# Machine-learning estimates (not calculations)

[ML-HSE06+SOC] ZnSe0.6875Te0.3125/GaAs0.125P0.625Sb0.25 on Ge(110) (remark: this method failed a lab check): barrier height for electrons going from the first layer to the second layer = 0.08 eV
[ML-HSE06+SOC] interface of In0.375Al0.625N with In0.1875Al0.8125N, pseudomorphic on AlN(10−10) (remark: this method failed a lab check): barrier height for electrons going from the first layer to the second layer = 0.68 eV
[ML-HSE06+SOC] interface of In0.5625Ga0.4375As with In0.5Al0.5As0.375P0.625, pseudomorphic on InP(001) (remark: this method failed a lab check): barrier height for electrons going from the first layer to the second layer = 0.77 eV
[ML-HSE06+SOC] interface of In0.3125Al0.1875Ga0.5As0.625P0.375 with Si0.25Ge0.75, pseudomorphic on InP(110) (remark: this method failed a lab check): barrier height for electrons going from the first layer to the second layer = -0.24 eV
[ML-HSE06+SOC] interface of InAs with Zn0.5625Cd0.4375Se0.9375Te0.0625, pseudomorphic on In0.0625Ga0.9375As(001) (remark: this method failed a lab check): barrier height for electrons going from the first layer to the second layer = 0.42 eV
[ML-HSE06+SOC] interface of GaSb with AlAs0.25Sb0.75, pseudomorphic on InP(001) (remark: this method failed a lab check): barrier height for electrons going from the first layer to the second layer = -0.06 eV
[ML-HSE06+SOC] interface of InAs0.375P0.625 with In0.3125Ga0.6875As0.25P0.75, pseudomorphic on InP(001) (remark: this method failed a lab check): barrier height for electrons going from the first layer to the second layer = 0.28 eV
[ML-HSE06+SOC] interface of Ge with Hg0.1875Zn0.6875Cd0.125Se, pseudomorphic on GaAs(001) (remark: this method failed a lab check): barrier height for electrons going from the first layer to the second layer = -0.33 eV